Rough figures, taken from calculations and perturbed at random

formula	space group	case	functional	pairing energy (neutral defects, isolated defects minus complex) [eV]
monoclinic hafnia	P21/c	Nb_Hf–Al_Hf	approximate HSE	2.79